Predictions of a model fitted to DFT for possibly hypothetical materials (not calculations)

Within ML-r2SCAN meta-GGA, SrLa2TiO6 in R-3, no. 148 is found to have an atomic volume of 15 Å3/atom.
Within ML-r2SCAN+rVV10, LaYCaSe4 in Imma, no. 74 is found to have a mass per unit volume of 4.5 g/cm^3.